Throughout this document, values are a machine-learned model's estimates of what the named functional would produce, not calculations or measurements. Some random noise has been added.

According to surrogate r2SCAN, the segregation energy (minimum dopant energy over interface sites minus its energy within the semiconductor) for S at a site normally held by Si at the Si(001) face beneath a layer of CaBi2 (remark: an idealized interface) equals -2.97 eV.
What does surrogate r2SCAN give for the minimum segregation energy (interface minus semiconductor interior, at the most favourable site) of the Se_Si substitutional defect at the boundary between Si(111) and a film of Ta3Sn (remark: an idealized interface)? -1.91 eV.
In the case of an interstitial Nb atom at the junction of PdSi and Si(110) (remark: an idealized interface), the segregation energy (best interface site versus semiconductor bulk, negative values favour pile-up) from surrogate r2SCAN is -1.7 eV.
The entry for a single Mg atom replacing Ge located at the Ge(110)/WSi2 (MoSi2 type) boundary (remark: an idealized interface) records the surrogate r2SCAN minimum segregation energy (interface minus semiconductor interior, at the most favourable site) as -1.8 eV.
Method: surrogate r2SCAN; property: interface segregation energy (referenced to the dopant inside the semiconductor, negative if the best interface site attracts it); structure: Mg on a host lattice site located at the Si(110)/Hf boundary (remark: an idealized interface); value: -2.7 eV.
